# Surrogate-model predictions for real and hypothetical materials

Task: estimate the ML-r2SCAN+rVV10 result for Ni(001) on rock salt-structured NbC(001) (remark: this method failed a lab check).
Answer: W_sep 3.45 J/m2